YI2Cl [P42/mcm]; ML-r2SCAN + spin-orbit coupling; valence-band spin-splitting constant: 0.0000 eV Å
Zr2Pt2InBi [I-42d]; ML-r2SCAN + spin-orbit coupling; valence-band spin-splitting constant: 0.1110 eV Å
Cs2Ag2HgCl6 [C2/m]; ML-r2SCAN + spin-orbit coupling; valence-band spin-splitting constant: 0.0000 eV Å
Pb5V3O12Br [P63/m]; ML-r2SCAN + spin-orbit coupling; valence-band spin-splitting constant: 0.0000 eV Å
CaLuF5 [C2/c]; ML-r2SCAN + spin-orbit coupling; valence-band spin-splitting constant: 0.0000 eV Å
dirubidium monofluorophosphate [Pnma]; ML-r2SCAN + spin-orbit coupling; valence-band spin-splitting constant: 0.0000 eV Å
NaAgZnO2 [P1]; ML-r2SCAN + spin-orbit coupling; valence-band spin-splitting constant: 0.0930 eV Å
MgBe2Se3 [Cmc21]; ML-r2SCAN + spin-orbit coupling; valence-band spin-splitting constant: 0.0949 eV Å
V6Zn2Cd5O22 [P-1]; ML-r2SCAN + spin-orbit coupling; valence-band spin-splitting constant: 0.0000 eV Å
Ni3HfO2F6 [R-3m]; ML-r2SCAN + spin-orbit coupling; valence-band spin-splitting constant: 0.0000 eV Å
Dy3ONS2 [C2/m]; ML-r2SCAN + spin-orbit coupling; valence-band spin-splitting constant: 0.0000 eV Å
C14H10ClRh3Pt [P-1]; ML-r2SCAN + spin-orbit coupling; valence-band spin-splitting constant: 0.0000 eV Å
nickel(II) metavanadate [Pmna]; ML-r2SCAN + spin-orbit coupling; valence-band spin-splitting constant: 0.0000 eV Å
K2Na2ZnSb2 [R-3m]; ML-r2SCAN + spin-orbit coupling; valence-band spin-splitting constant: 0.0000 eV Å
K2CuPuCl6 [Fm-3m]; ML-r2SCAN + spin-orbit coupling; valence-band spin-splitting constant: 0.0000 eV Å
Na2NiH4 [R3]; ML-r2SCAN + spin-orbit coupling; valence-band spin-splitting constant: 0.0953 eV Å